Surrogate-model predictions

When Cr at an interstitial site neighboring C-site N in 3C-silicon carbide is calculated with ML-hybrid DFT (HSE06) (remark: shallow levels aren't counted), the (1+/2+) double donor level above the valence band is 1.31 eV. When Y-vacancy-assisted migration of Y-site B in bixbyite yttria (Ia-3) (q = -3) is calculated with estimated DFT (r2SCAN), the migration barrier is 2.23 eV.